Task: estimate the ML-r²SCAN+rVV10 and r²SCAN result for monoclinic Br2CaH24N6O7P12 in C2.
Answer: maximum energy harvesting figure of merit 0.6 GPa

Task: estimate the ML-DFT (r2SCAN) result for Zr2Ni2InBi in I-42d.
Answer: maximum energy harvesting figure of merit 0.1 GPa

Task: estimate the ML-DFT (r2SCAN) result for monoclinic C22H17P in P21.
Answer: maximum energy harvesting figure of merit 0.2 GPa

Task: estimate the ML-DFT (r2SCAN) result for RbBi(SCN)4 in P21212.
Answer: maximum energy harvesting figure of merit 0.3 GPa

Q: What does ML-DFT (r2SCAN) give for orthorhombic Gd2O4Pb in Ama2?
A: The maximum energy harvesting figure of merit is 8.1 GPa.

Q: What does ML-r²SCAN+rVV10 and r²SCAN give for monoclinic Ag2Co6Ge9S11SiTe in Pc?
A: The maximum energy harvesting figure of merit is 0.5 GPa.

Q: What does ML-r²SCAN+rVV10 and r²SCAN give for cubic AuCaSbSr in F-43m?
A: The maximum energy harvesting figure of merit is 0.0 GPa.

Q: What does ML-r²SCAN+U and HSE06 give for melilite FeO7Si2Sr2?
A: The maximum energy harvesting figure of merit is 0.3 GPa.